Output of a DFT surrogate (not first-principles results).

In2W2O5 (space group P2/m) by ML-r2SCAN meta-GGA → shear modulus 38 GPa
Ca3La4V6O24(001) surface (space group P-1) by ML-r2SCAN+U → ionization energy 7.0 eV
amorphous Si-La-Ba-O (cation ratio Si:La:Ba = 71:25:4) by ML-r2SCAN+rVV10 (remark: a learned potential made the glass) → density 3.6 g/cm³
YCuSe2 (space group C2/m), substitutional nitrogen impurity at the selenium site, in the growth that favours it most by ML-r2SCAN with HSE06 band edges (remark: further charges may be stable) → formation energy with Fermi level in mid gap 2.0 eV
CdSe/Hg0.4375Cd0.1875Mg0.375Se heterojunction, coherently strained to (001)-oriented GaSb by ML-HSE06 with spin–orbit coupling (remark: this method failed a lab check) → hole barrier from the first layer into the second 0.0 eV
BaSrLaMg4As5 (space group P-1) by ML-r2SCAN+rVV10 → mean electron effective mass 0.5 m_e
CaZrV2O8 (space group I-4m2), substitutional nitrogen impurity at the oxygen site by ML-r2SCAN with HSE06 band edges (remark: further charges may be stable) → transition level above valence band (+1/0) 1.5 eV
YCoAsN (space group P4/nmm) by ML-r2SCAN meta-GGA → plasma frequency 3.1 eV
Pm-3m ScAl3(100) on Fm-3m ZnF2(110), fit 3 by ML-r2SCAN+rVV10 with HSE06 band edges (remark: this method failed a lab check) → electron barrier 0.7 eV
WMo2N3(10-10) surface (space group P3m1) by ML-r2SCAN meta-GGA → work function 4.9 eV
amorphous tantalum-boron-carbon (28 at.% Ta, 20 at.% B and 52 at.% C) by ML-r2SCAN meta-GGA (remark: a learned potential made the glass; the modulus is about 15% above a fully relaxed glass's) → Young's modulus 212 GPa
La4Zn5Au6O20 (space group I4/mmm) by ML-r2SCAN0 → electronic permittivity 4.5
Sr2LaPd (space group P4/nmm), (111) surface by ML-r2SCAN meta-GGA → work function 2.6 eV
amorphous tin-germanium-selenium-sulfur (11 at.% Sn, 32 at.% Ge, 21 at.% Se and 36 at.% S) by ML-r2SCAN+rVV10 (remark: a learned potential made the glass) → Young's modulus 25 GPa
Ge (100)/BaSrTi2O6 (110) [perovskite (100)] heterostructure by ML-r2SCAN+rVV10 with HSE06 band edges → valence offset (film less substrate) 3.2 eV
NbSi5 (space group P6/mmm) by ML-r2SCAN meta-GGA → shear modulus 79 GPa
Tl2Ca2O5(110) surface (space group C2/m) by ML-r2SCAN meta-GGA → ionization energy 5.1 eV
amorphous Sn64Si36 oxide by ML-r2SCAN+rVV10 (remark: a learned potential made the glass) → density 4.9 g/cm³
V2CrRu3 (space group Cmmm) by ML-r2SCAN meta-GGA → plasma frequency 3.9 eV
amorphous germanium-antimony-tellurium (18 at.% Ge, 10 at.% Sb and 72 at.% Te) by ML-r2SCAN+rVV10 (remark: a learned potential made the glass) → density 5.6 g/cm³
NiAl (110) contact on Ge2Sb2Te5 (0001) by ML-r2SCAN+rVV10 with HSE06 band edges (remark: this method failed a lab check) → electron barrier 0.0 eV
β-Al0.5In0.25Ga1.25O3/β-Al1.25In0.5Ga0.25O3 heterojunction, coherently strained to (001)-oriented β-Ga2O3 by an ML model of a dielectric-dependent hybrid with spin–orbit coupling (remark: this method failed a lab check) → electron barrier from the first layer into the second 0.2 eV
YIr on Si(111), with segregated Sb by ML-r2SCAN with HSE06 band edges (remark: this method failed a lab check) → electron barrier 0.3 eV
Ho7VH16 (space group P6/mmm) by ML-DFT-LDA → shear modulus 65 GPa
Ba0.5Ca0.5ZrO3/Sr0.5Pb0.5SnO3 heterojunction, coherently strained to (001)-oriented Ba0.5Ca0.5TiO3 by an ML model of a dielectric-dependent hybrid with spin–orbit coupling (remark: this method failed a lab check) → electron barrier from the first layer into the second -1.2 eV
Ba3Ca2Zn5In (space group P-6m2) by ML-r2SCAN meta-GGA → bulk modulus 29 GPa
Ba5MnSe6 (space group C2/m) by ML-r2SCAN and PBEsol+U → static dielectric constant 20
SrBi2S4 (space group Pnma) by ML-HSE06 hybrid DFT → estimated band gap 2.0 eV
Ca3LaTe4(112) surface (space group I4/mmm) by ML-r2SCAN+rVV10 → work function 2.7 eV
NiP on O-terminated diamond(111) by ML-r2SCAN meta-GGA → interface energy -2.8 J/m²
K-doped Rh at 550 K by ML-r2SCAN meta-GGA → free energy of segregation to grain boundaries -1.7 eV
Pb3CuO4(112) surface (space group I-42m) by an ML model of the study of adsorption in HSE06+D4 (starting from r2SCAN's structures) → adsorption energy of H by HSE06+D4 -1.1 eV